Q: What does ML-r2SCAN+rVV10 give for the Ag (111)/B-terminated AlB₂ (0001) interface (remark: this method failed a lab check)?
A: The work of separation is 2.24 J/m².

Task: estimate the ML-r2SCAN+U result for Ca6Co3RhO12 [R-3].
Answer: static dielectric constant 17.8

Q: What does ML-PBEsol give for the (010) surface of Hf2CuN [Cmcm]?
A: The surface energy is 2.08 J/m2.

Task: estimate the ML-r2SCAN+rVV10 with HSE06 band edges result for the Al (100)/CdTe (100) interface (remark: this method failed a lab check).
Answer: electron barrier 0.49 eV